Predictions of a model fitted to DFT for real and hypothetical materials (not simulated directly)

Compound & Symmetry & Functional & WF [eV] \\
\hline
ErCuPb(111) surface & F-43m & ML-r²SCAN & 3.87 \\